Formula	Functional	Remark	Young's modulus E [GPa]
amorphous C72H12Si16 at 2.401 g/cm³	ML-r2SCAN+rVV10	a learned potential made the glass	221
amorphous Lu0.59H0.19N0.17O0.05 (density 2.188 g/cm³)	ML-r2SCAN+rVV10	a learned potential made the glass	91
amorphous B65Si35 oxynitride with 50% N	ML-r2SCAN+rVV10	a learned potential made the glass	94
amorphous Ti0.63H0.37 (density 2.073 g/cm³)	ML-r2SCAN+rVV10	a learned potential made the glass	113